Surrogate-model predictions for materials that may not exist (not calculations):

compound	symmetry	functional	remark	result
intermetallic Zr7Ni3	No. 186	ML-DFT (r2SCAN)	-	G 28.4 GPa
titanium iron germanide Ti3FeGe3	No. 12	ML-DFT (r2SCAN)	-	formation energy from the elements -0.53 eV per atom
strontium cerium nitride SrCeN2	No. 166	ML-DFT (r2SCAN)	without LO-TO splitting	highest optical phonon frequency at Γ 485 cm^-1
V3Sn (110) grown on WSi2 (001), fit 4	-	ML-r2SCAN+rVV10	this method failed a lab check	work of separation 5.51 J m-2
sodium gallium telluride NaGaTe2	No. 140	ML-DFT (r2SCAN)	-	r2SCAN-calculated ε_inf 8.3
Hg3Pd3(BO3)4	I-43d	ML-r2SCAN+rVV10	-	G 33.0 GPa
monolayer phosphorene supported on Os (0001)	-	ML-r2SCAN+rVV10 with HSE06 band edges	this method failed a lab check	electron barrier height 0.45 eV
zirconium hafnium tantalum titanium oxide glass (Zr0.49Hf0.18Ta0.17Ti0.16O2.085)	-	ML-DFT (r2SCAN)	a learned potential made the glass	static relative permittivity ε_r 22.5